# Learned estimates of DFT results for known or invented materials (not first-principles results)

Crystal & Symmetry & Case & Functional & Activation energy for migration [eV] \\
\hline
monoclinic Tm$_2$MgNb$_2$O$_9$ & Cm & Mg$_\text{i}$ migration, ion charge: 2, path: the easiest & ML-HSE06 on a learned potential's paths & 0.88 \\